Estimates, from a fitted model

For each compound: ML-estimated volume per atom V₀ [Å^3]; ML-estimated formation enthalpy [eV/atom]; ML-estimated shear modulus [GPa]
CeEuPb (P-6m2) | 34, -0.69, 23.0
C7H3YNO5 (P-1) | 11.1, -0.9, 13.7
BiOCl0.925I0.075 (Pnma) | 19.3, -1.3, 26.1
Li12Eu2Er2B6O21 | 10.2, -2.9, 46.1
Cs3CdO3 (P-1) | 25, -1.3, 10.7
SC4H11BrO2 | 10.1, -0.33, 7.5
Ga2CdB2O7 (Pba2) | 10.3, -2.3, 53
Er4MnSi2O9F6 | 12.3, -3.6, 58
FeCo2B3 | 8.0, -0.35, 140
Sr2Pb3NCl13 | 27, -1.5, 8.6
La3Ni29Ge4C10 | 11.4, -0.22, 65
MoNa2O19Te5 | 13.1, -1.3, 45.7
Cu2Hg2H2Se2O11 | 12.5, -0.8, 20.5
HfCd3Te2Br6 | 31, -1.1, 9.8
TmCrSi4 | 15.4, -0.44, 94
Cs3FeSn2O7 | 19.5, -1.9, 22.2
K6Ti2Se6O | 31, -1.6, 8.4
BaCuSi3 | 19.7, -0.33, 49.6
K2Ba2S3O12 | 15.0, -2.4, 20.3
Ho3O2 | 17.3, -2.5, 63
Nd2Te2Mo2S13 (P-1) | 24, -0.9, 17.3
KTm(SO4)2 | 13.4, -2.4, 24.2
CsSrGaF6 | 17.0, -3.4, 18.9
CsAl2In2Sn2F17 | 15.3, -3.0, 17.7
BaMgV2O7 | 13.9, -2.8, 32.1
Ho6Cd8GeO19 | 13.6, -2.5, 49.9
NdSiFe | 19.1, -0.59, 43.6
Ca3Ga2Br2O5 (P2_12_12_1) | 17.6, -2.7, 29.3
C9Ru3Se2O9 | 17.7, -0.62, 9.3
SrSiSO5 | 13.0, -2.6, 39.2
S2CrO7 (P2_1/c) | 12.7, -1.7, 33.1
Ca3La3Sb5 | 31, -1.3, 28.4